ML estimates for possibly hypothetical materials (not first-principles results)

amorphous 75ZnO–13SiO₂–12WO₃ (mol%) / ML-r²SCAN+rVV10 (remark: a learned potential made the glass) / density: 5.4 g/cm³
a-Ge₇Te₇₇Si₁₆ / ML-r²SCAN+rVV10 (remark: a learned potential made the glass) / density: 5.0 g/cm³
a-Si₃₃Ge₆Se₆₁ / ML-r²SCAN+rVV10 (remark: a learned potential made the glass) / density: 3.4 g/cm³
amorphous 34.5Al₂O₃–29.6WO₃–29.6SnO₂–6.3Ga₂O₃ (mol%) / ML-r²SCAN+rVV10 (remark: a learned potential made the glass) / density: 5.1 g/cm³
amorphous Se27Si20S34Te19 / ML-r²SCAN+rVV10 (remark: a learned potential made the glass) / density: 3.4 g/cm³
a-B₀.₅₂Al₀.₃₉Si₀.₀₉O₀.₈₅₅N₀.₄₆ / ML-r²SCAN+rVV10 (remark: a learned potential made the glass) / density: 2.5 g/cm³
amorphous 82.7BaO–12.6ZrO₂–2.6Bi₂O₃–2.1Ta₂O₅ (mol%) / ML-r²SCAN+rVV10 (remark: a learned potential made the glass) / density: 5.7 g/cm³
amorphous 88.1ZrO₂–8.3BaO–3.6K₂O (mol%) / ML-r²SCAN+rVV10 (remark: a learned potential made the glass) / density: 5.3 g/cm³
amorphous La43Sr33Zr24 oxide / ML-r²SCAN+rVV10 (remark: a learned potential made the glass) / density: 5.4 g/cm³
amorphous Mg78Li14Ti8 oxide / ML-r²SCAN+rVV10 (remark: a learned potential made the glass) / density: 2.9 g/cm³
amorphous Zn29As28Al25Sn18 oxide / ML-r²SCAN+rVV10 (remark: a learned potential made the glass) / density: 4.9 g/cm³
a-Si₀.₇₂La₀.₂₈O₁.₀₇N₀.₅₂₇ / ML-r²SCAN+rVV10 (remark: a learned potential made the glass) / density: 4.0 g/cm³
amorphous Al68Pb32 oxynitride with 5% N / ML-r²SCAN+rVV10 (remark: a learned potential made the glass) / density: 5.2 g/cm³
amorphous Al60Si21Hf14Ti5 oxide / ML-r²SCAN+rVV10 (remark: a learned potential made the glass) / density: 4.1 g/cm³
amorphous S50Hf43Ca7 oxynitride with 40% N / ML-r²SCAN+rVV10 (remark: a learned potential made the glass) / density: 6.0 g/cm³
a-As₃₃Te₃₉Se₂₈ / ML-r²SCAN+rVV10 (remark: a learned potential made the glass) / density: 5.1 g/cm³
a-Ge₂₄As₁₅S₆₁ / ML-r²SCAN+rVV10 (remark: a learned potential made the glass) / density: 2.9 g/cm³
a-Zn₁₄Sb₇Se₃₁Te₄₈ / ML-r²SCAN+rVV10 (remark: a learned potential made the glass) / density: 5.4 g/cm³
amorphous Hf43La35Si13Al9 oxynitride with 50% N / ML-r²SCAN+rVV10 (remark: a learned potential made the glass) / density: 7.2 g/cm³
a-Si₁₅Sr₄Se₈₁ / ML-r²SCAN+rVV10 (remark: a learned potential made the glass) / density: 3.9 g/cm³
amorphous 53ZrO₂–47MgO (mol%) / ML-r²SCAN+rVV10 (remark: a learned potential made the glass) / density: 4.6 g/cm³
amorphous Ti44Ge28Mn18Te10 oxide / ML-r²SCAN+rVV10 (remark: a learned potential made the glass) / density: 4.2 g/cm³
amorphous 69SiO₂–31ZrO₂ (mol%) / ML-r²SCAN+rVV10 (remark: a learned potential made the glass) / density: 3.1 g/cm³
a-Zr₀.₈₈Lu₀.₀₇P₀.₀₅O₁.₁₆₇N₀.₅₄₉ / ML-r²SCAN+rVV10 (remark: a learned potential made the glass) / density: 5.7 g/cm³
amorphous 59Nb₂O₅–29Ga₂O₃–12La₂O₃ (mol%) / ML-r²SCAN+rVV10 (remark: a learned potential made the glass) / density: 4.8 g/cm³
amorphous Fe75B13Co12 / ML-r²SCAN (remark: a learned potential made the glass) / density: 7.6 g/cm³
amorphous Ge13Se35Te34S18 / ML-r²SCAN+rVV10 (remark: a learned potential made the glass) / density: 4.5 g/cm³
amorphous 29.9In₂O₃–42.9ZnO–19.5SnO₂–7.8GeO₂ (mol%) / ML-r²SCAN+rVV10 (remark: a learned potential made the glass) / density: 6.4 g/cm³
amorphous 33.3Al₂O₃–34.7HfO₂–32ZrO₂ (mol%) / ML-r²SCAN+rVV10 (remark: a learned potential made the glass) / density: 5.7 g/cm³
a-Sb₃₄Ge₁₃Te₂₉S₂₄ / ML-r²SCAN+rVV10 (remark: a learned potential made the glass) / density: 5.1 g/cm³
amorphous Co90B6Fe4 / ML-r²SCAN (remark: a learned potential made the glass) / density: 8.7 g/cm³
amorphous 86.9La₂O₃–13.1SiO₂ (mol%) / ML-r²SCAN+rVV10 (remark: a learned potential made the glass) / density: 6.1 g/cm³